compound, space group, method, spin polarization at EF [%]
rhenium iron boride (ReFeB₄), Pmma, ML-r²SCAN, -4
silver nickel oxide (AgNiO₃), Imma, ML-r²SCAN+U, 96